Estimates, from a fitted model

Columns: ML-estimated Debye temperature [kelvin]; ML-estimated enthalpy of formation [eV/at.]; ML-estimated volume per atom V₀ [Å³]; ML-estimated thermal conductivity λ [W m⁻¹ K⁻¹]
DyCl$_2$Ru$_3$ (P6/mmm, #191) = 240, -0.8, 18.58, 9.0
ScLa0.2Ga4Mn1.8 = 374, -0.43, 16.32, 12.8
Zr$_3$NbSi$_2$Ir$_{11}$ = 308, -0.8, 15.13, 9.0
BaCu$_2$Ge$_{0.19}$Sn$_{0.81}$Se$_4$ = 219, -0.8, 26.1, 0.73
TiZrSi = 470, -0.9, 17.50, 24.1
Tl$_4$MgLu (F$\bar{4}$3m, #216) = 137, -0.20, 25.3, 18.5
Nb$_{20.4}$Ru$_{5.7}$Si$_{2.34}$Ge$_{1.56}$ = 399, -0.37, 16.46, 11.4
Ba$_2$N$_{10}$Si$_6$Zn = 618, -1.3, 12.11, 5.8
CoCuSe2 = 251, -0.33, 18.11, 5.5
Fe0.108Co0.892 = 439, -0.03, 11.30, 106
PtBa$_2$C$_2$ = 205, -0.41, 24.4, 1.89
Au$_{0.068}$Co$_{0.7}$Rh$_{2.312}$Sn$_{0.92}$ = 303, -0.32, 14.58, 22.7
Rh$_4$LaSb$_{12}$ = 263, -0.47, 23.8, 3.12
Ti2Se3O = 239, -1.6, 19.85, 2.64
HfCe$_3$O$_8$ = 439, -3.8, 13.10, 6.1
Pr0.98Sb0.81Se0.0242Te1.1858 = 219, -1.4, 30.0, 8.1
Cr$_{0.3}$Fe$_{1.7}$As = 343, -0.20, 12.78, 2.34
AlAgGeS4 (Fdd2) = 266, -0.73, 22.2, 0.76
Hf$_{2.3}$Co$_2$Sn$_{0.7}$ = 297, -0.52, 16.90, 13.2
Bi$_2$Zn$_2$Yb = 164, -0.41, 27.3, 1.92
YbAl10Os1.92Fe0.08 = 399, -0.41, 16.25, 3.13
ErTi6Al6 = 495, -0.40, 17.32, 19.8
Mg2Mn3P2S2 = 358, -1.0, 17.09, 2.69
Bi$_2$Rh$_{0.7}$Pd$_{2.8}$S$_2$ = 166, -0.40, 19.53, 8.5